Surrogate-model predictions

According to ML-estimated r2SCAN, interstitial Ni diffusion in InGaAs2 in P-4m2 (ordered zinc-blende, charge +2) has a migration barrier of 0.6 eV.
At the ML-estimated HSE06 level, a complex of the C_Si substitutional defect and interstitial Mn at nearest-neighbour separation in silicon shows a complex binding energy for total charge +2 of -0.09 eV.
According to estimated HSE06, a complex of a vacancy on the Ga site and a K interstitial in β-Ga2O3 has a binding energy with pair and constituents neutral of 4.65 eV.
According to ML-predicted HSE06, Re on W's site next to Sc on W's site in 2H-WSe2 in P63/mmc has a fixed-charge binding energy for Re_W(+1) + Sc_W(-1) → Re_W–Sc_W(0) of 0.52 eV.
According to ML-r2SCAN, Al on interstitial sites in the -1 charge state in GaAs in F-43m (zinc-blende) has a migration enthalpy of 1.1 eV.
According to ML-predicted HSE06, a complex of a single O vacancy and one Mn atom in place of a host Zr atom at nearest-neighbour separation in monoclinic ZrO2 in P21/c (remark: shallow levels aren't counted) has a location of ε(-1/-2) above the valence band edge of 4.57 eV.
At the ML-HSE06 level, a N_i interstitial beside Y at a Si site in β-Si3N4 shows a charge-conserving binding energy for Y_Si(-1) + N_i(-3) → Y_Si–N_i(-4) of -0.68 eV.
According to ML-estimated HSE06, Al at an Y site next to a Ga atom occupying an Y site in bixbyite Y2O3 (remark: shallow levels aren't counted) has a -2/-3 ionization level above the VBM of 5.66 eV.
At the estimated HSE06 level, a Zn atom occupying an Al site beside Be substituting for Al in corundum (Al2O3) shows an equilibrium binding energy at the conduction band's bottom of -0.41 eV.
According to ML-predicted HSE06, the 1NN complex of one P atom in place of a host Zr atom with one Ge atom in place of a host Zr atom in HfZrO4 in Pc (an ordered alloy) (remark: shallow levels aren't counted) has a ε(+1/-1) − E_V of 4.03 eV.
According to ML-predicted HSE06, Ca on Ga's site next to interstitial vanadium (V, which isn't a vacancy) in zinc-blende GaSb in F-43m has a pairing energy for neutral defects (energy released on pairing) of 1.1 eV.
According to ML-estimated HSE06, the Cl_O-Se_O complex in cubic Sc2O3 in Ia-3 (remark: shallow levels aren't counted) has a transition level for +5/+3 relative to the VBM of 0.46 eV.